ML-DFT (PBEsol) gives the strontium zinc aluminum germanide SrZn2Al2Ge2 [R3, rhombohedral] an electron-phonon resistivity at 300 K of 32 uOhm cm.

ML-HSE06+SOC predicts that the ZnxCd1−xSe (x = 0.0625)/InxGa1−xP (x = 0.875) interface, strained to Zn0.375Cd0.625Se (001) (remark: this method failed a lab check) has a band offset CBM(In0.875Ga0.125P) − CBM(Zn0.0625Cd0.9375Se) of 0.3 eV.